# Properties predicted by machine learning for real and hypothetical materials (not simulated directly)

ML-r2SCAN+rVV10 run on amorphous Ge6S87Te7 (remark: a learned potential made the glass) finished: formation energy relative to the pure elements = 0.0 eV/atom
ML-r2SCAN+rVV10 run on amorphous Si62P19Sr11Na8 oxide (remark: a learned potential made the glass) finished: formation energy relative to the pure elements = -2.9 eV/atom